Estimates from a network trained on simulations (not simulated directly).

We ran ML-r2SCAN+rVV10 on Cd8Ga7P8S8Sc [P1, no. 1] and found that its ZPVE is 38.8 meV/atom.

We ran ML-r2SCAN on Br3Na3O11Sn [C2/c, no. 15] and found that its ZPVE is 62.6 meV/atom.

We ran ML-r2SCAN on CaBi2O4 [R3m] and found that its ZPVE is 47.7 meV/atom.

When As2Cu3GeO10 [P2_1/m, no. 11] is calculated with ML-r2SCAN, the ZPVE is 72.8 meV/atom.

When the thorium nickel fluoride ThNiF3 [C2/c, no. 15] is calculated with ML-r2SCAN+U, the ZPVE is 40.4 meV/atom.

When ScP2Se6 [R3] is calculated with ML-r2SCAN+rVV10, the ZPVE is 33.8 meV/atom.

We ran ML-r2SCAN on RaGeTeO6 [P312] and found that its ZPVE is 71.3 meV/atom.

We ran ML-r2SCAN on the lead zirconium sulfide Pb2Zr3S8 [C2/m, no. 12] and found that its ZPVE is 33.9 meV/atom.

We ran ML-r2SCAN on LiPbNpO5 [C2/c] and found that its ZPVE is 57.9 meV/atom.

When the dysprosium indium phosphide Dy3InP [Pm-3m, no. 221] is calculated with ML-r2SCAN, the ZPVE is 24.7 meV/atom.

When the neodymium yttrium telluride NdY3Te6 [P2_1/m, no. 11] is calculated with ML-r2SCAN, the ZPVE is 19.8 meV/atom.

When CCo4O9 [R-3c, no. 167] is calculated with ML-r2SCAN+U, the ZPVE is 94 meV/atom.

When Se3SrTe [Pna2_1, no. 33] is calculated with ML-r2SCAN+rVV10, the ZPVE is 20.7 meV/atom.

We ran ML-r2SCAN+rVV10 on the rubidium copper vanadium telluride Rb2CuVTe4 [Fddd, no. 70] and found that its ZPVE is 21.2 meV/atom.

We ran ML-r2SCAN+rVV10 on the Rb-Pt-Ag compound Rb2PtAg2 [Cmcm, no. 63] and found that its ZPVE is 15.0 meV/atom.

We ran ML-r2SCAN+U on ordered Ba0.5Ca0.5Cr2O4 [P-31m, no. 162] and found that its ZPVE is 69.1 meV/atom.

When the tungsten thallium carbide W2TlC [P6_3/mmc, no. 194] is calculated with ML-r2SCAN, the ZPVE is 44.1 meV/atom.

When ordered Mg0.25Zn0.75O [Pmmm, no. 47] is calculated with ML-r2SCAN, the ZPVE is 56.7 meV/atom.

When Ag2F6Po [P1, no. 1] is calculated with ML-r2SCAN, the ZPVE is 36.0 meV/atom.

When the Y-Hf-In compound YHf2In4 [I4/mmm, no. 139] is calculated with ML-r2SCAN, the ZPVE is 21.2 meV/atom.

We ran ML-r2SCAN+rVV10 on BaAl6Ag2Sn4Te3S13 [P21] and found that its ZPVE is 38.7 meV/atom.

When MgTe2O5 [Cmc21] is calculated with ML-r2SCAN, the ZPVE is 64.0 meV/atom.

We ran ML-r2SCAN+rVV10 on Ca3Te3Pb2Se8 [R3] and found that its ZPVE is 21.3 meV/atom.

We ran ML-r2SCAN on åkermanite-type CuO7Si2Sr2 and found that its ZPVE is 76 meV/atom.